C12H8Cl2N2 (space group P2_1/c, monoclinic) | ML-r2SCAN+rVV10 | bulk modulus: 12 GPa
Pb2MnReO6 (space group C2/m, monoclinic), neutral Mn vacancy, Mn-rich limit | ML-r2SCAN+U | formation energy: 2.8 eV
Fd-3m CoAl2O4(110) on Fm-3m SrF2(111) | ML-r2SCAN+rVV10 (remark: this method failed a lab check) | work of separation: 1.2 J/m²
LiSb2(PO4)3 (space group P21/c), (111) surface | ML-r2SCAN+rVV10 | surface energy: 0.6 J/m2